Approximate values from a learned model for real and hypothetical materials

* (0 0 1)-oriented Fe2LaSi2C surface [#139]: ML-DFT (r2SCAN) surface energy 1.62 J/m²
* (1 1 0)-oriented WTiSrO6 surface [#26]: ML-r2SCAN+rVV10 surface energy 1.09 J/m²
* Nb3Cr2Si3N [C2/m], (100) surface: ML-r2SCAN+rVV10 surface energy 2.55 J/m²
* (0 1 1)-oriented Cs3Mn3Ge4 surface [#66]: ML-DFT (r2SCAN) surface energy 0.31 J/m²
* (0 0 1)-oriented Al2Ga3Ba surface [#62]: ML-DFT (r2SCAN) surface energy 0.74 J/m²
* (1 0 0)-oriented SnNiO3 surface [#99]: ML-r2SCAN+U+rVV10 surface energy 1.44 J/m²
* Hf8Rh3N4 [C2/m], (010) surface: ML-DFT (r2SCAN) surface energy 1.88 J/m²
* (1 1 1)-oriented GaIrRuTh surface [#47]: ML-DFT (r2SCAN) surface energy 1.24 J/m²
* (1 1 0)-oriented NbTiN surface [#129]: ML-DFT (r2SCAN) surface energy 1.96 J/m²
* (0 0 1)-oriented AlHg2CuTe4 surface [#31]: ML-r2SCAN+rVV10 surface energy 0.30 J/m²
* (1 0 0)-oriented ordered Sn0.7Ge0.3 surface [#44]: ML-DFT (r2SCAN) surface energy 0.71 J/m²
* (1 1 1)-oriented DyLa3C8 surface [#123]: ML-DFT (r2SCAN) surface energy 0.79 J/m²